# Properties predicted by machine learning for known or invented materials (not calculations)

With ML-DFT-r2SCAN, we obtain for the Au_Si + Si_Au antisite pair in CaAuSi (space group P2_13) (charge: 0) a ΔE for site exchange of a nearby atom pair of 1.0 eV. Calculations on the In_Sb + Sb_In antisite pair in ordered InSb0.5P0.5 (space group I-42d) (charge: 0) with ML-r2SCAN+rVV10 yield a ΔE for site exchange of a nearby atom pair of 2.0 eV. With ML-DFT-r2SCAN, we obtain for the Al_In + In_Al antisite pair in InAl2 (space group Fm-3m) (charge: 0) a ΔE for site exchange of a nearby atom pair of 0.4 eV. With ML-DFT-r2SCAN, we obtain for the Ge_Ir + Ir_Ge antisite pair in IrSn3Ge (space group C2/m) (charge: 0) a ΔE for site exchange of a nearby atom pair of 1.7 eV. With ML-DFT-r2SCAN, we obtain for Rh and Pb on each other's sites in Rh8Pb3 (space group R-3m) (charge: 0) a ΔE for site exchange of a nearby atom pair of 1.1 eV. With ML-DFT-r2SCAN, we obtain for the Yb_P + P_Yb antisite pair in YbP2 (space group Pna2_1) (charge: 0) a ΔE for site exchange of a nearby atom pair of 3.5 eV. Calculations on the Ni_Ta + Ta_Ni antisite pair in NiTa2O6 (space group C2/c) (charge: 0) with ML-DFT-r2SCAN yield a ΔE for site exchange of a nearby atom pair of 2.2 eV. With ML-DFT-r2SCAN, we obtain for the Ti_Te + Te_Ti antisite pair in Ti5Nb2Te8 (space group P1) (charge: 0) a ΔE for site exchange of a nearby atom pair of 4.0 eV.